Machine-learning estimates, not calculations

- 4H-SiC (space group P63mc), nearest-neighbor pair of interstitial Cu and Bi replacing a Si atom: surrogate HSE06 pair binding energy (Bi_Si(+1) + Cu_i(+1) → Bi_Si–Cu_i(+2)) -0.34 eV
- InGaZnO4 (space group P2/m), Sc_In-Sc_Zn pair, an ordered alloy: ML-predicted HSE06 binding energy (positive if they attract) (Fermi level at the valence band's top) 0.08 eV
- m-HfO2, N_i defect in the first coordination shell of a vacancy left by a missing O atom: ML-estimated HSE06 (remark: shallow levels aren't counted) transition level for +4/+3 relative to the VBM 1.29 eV
- 2H-MoS2, single O atom replacing S immediately neighbouring substitutional Ga on the Mo site: ML-HSE06 binding energy (positive if they attract) (between neutral defects) 0.31 eV
- zinc-blende GaAs (space group F-43m), substitutional C on the Ga site as a nearest neighbour of Ga at a site normally held by As: surrogate HSE06 (remark: shallow levels aren't counted) transition level for +1/0 relative to the VBM 0.23 eV
- zinc-blende GaP (space group F-43m), S substituting for P next to an extra, interstitial Li atom: surrogate HSE06 binding energy of the complex formed via S_P(+1) + Li_i(+1) + 2 e⁻ → S_P–Li_i(0) -0.09 eV
- rutile SnO2 (space group P42/mnm), nearest-neighbour pair of N substituting for O and the H_i defect: ML-estimated HSE06 (remark: shallow levels aren't counted) E(+5/+1) − E_VBM 0.45 eV
- bixbyite In2O3 (space group Ia-3), Ba on In's site next to N on O's site: surrogate HSE06 stabilization energy of the pair in Ba_In(-1) + N_O(+3) → Ba_In–N_O(+2) 1.87 eV
- zinc-blende GaSb, 0 state of Ga-site Ge with an adjacent Ga vacancy: estimated r2SCAN migration barrier 1.61 eV
- diamond, complex of Be replacing a C atom and a Be atom occupying a C site: estimated HSE06 (remark: shallow levels aren't counted) ε(+1/0) − E_V 0.2 eV
- rhombohedral LaAlO3, Sc interstitial in charge state +3: ML-HSE06 activation energy for migration 1.82 eV
- alpha-quartz SiO2, interstitial Si directly beside Br at a site normally held by O: estimated HSE06 binding energy (positive if they attract) (Br_O(-1) + Si_i(0) → Br_O–Si_i(-1)) 1.53 eV